Estimates, from a fitted model

RT ML-estimated cell parameter c of TiRb8Si6O18 (No. 166): 25.09 Å
RT ML-estimated cell parameter c of HfTeAs (No. 139): 9.06 Å
RT ML-estimated cell parameter c of Ta1.86Zr0.14C0.963 (No. 164): 10.96 Å